# Approximate values from a learned model for real and hypothetical materials (not first-principles results)

ML-r²SCAN run on NiWP2 (P6_3/mmc, no. 194) finished: mean imaginary dielectric constant ε₂ due to interband transitions at wavelengths of 800 to 2500 nm = 23.2
ML-r²SCAN shifted to the HSE06 gap run on InLa2SNF3 (I23, no. 197) finished: absorption coefficient at 589 nm from direct transitions = 2.8 per μm
ML-r²SCAN+rVV10 shifted to the HSE06 gap run on MoTa2O8 (P-3m1, no. 164) finished: Δn (long-wavelength limit) = 0.059
ML-r²SCAN+rVV10 run on rhombohedral BiAlO3(11-20) with a fcc Pd(111) overlayer finished: dipole potential step across the interface = 0.14 eV
ML-r²SCAN+rVV10 run on Ba7Np2Bi2Se2S12 (R-3m) finished: transverse elastic wave velocity v_t = 2.22 km s⁻¹
ML-r²SCAN run on Y2MnCu (Amm2) finished: DOS at the Fermi level = 0.77 per eV per atom
ML-r²SCAN run on MgNbYB6 (P6mm, no. 183) finished: modulus of elasticity in tension = 414 GPa
ML-r²SCAN+rVV10 run on Nb4Ba4Cs5O16 (Cmcm, no. 63) finished: V/N = 19.3 Å3/atom
ML-r²SCAN run on MnHfGe6 (P4/mmm, no. 123) finished: min. plasma freq. = 3.61 eV
ML-r²SCAN+rVV10 run on ordered Sr0.5Ba0.5Mg (I4/mmm, no. 139) finished: bulk-to-shear modulus ratio = 1.59
ML-r²SCAN shifted to the HSE06 gap run on NpHg2F8 (C2/m, no. 12) finished: Δn (long-wavelength limit) = 0.121
ML-r²SCAN run on Sc6ZnIn3 (P21/m) finished: interband imaginary permittivity ε″ at 0.5 eV = 54
ML-r²SCAN run on NiCu4GeP (P4_2/mnm, no. 136) finished: universal elastic anisotropy index = 0.56
ML-r²SCAN run on BiY6O12 (R-3, no. 148), neutral yttrium monovacancy, Y-rich conditions finished: unrelaxed E_form = 15.7 eV
ML-r²SCAN run on UY2CeO8 (Pmmm, no. 47) finished: vibrational free energy F_vib at T = 1000 K = -231 meV atom⁻¹
ML-r²SCAN run on Pt8Ru8VSc15 (F-43m, no. 216) finished: Debye temperature = 355 K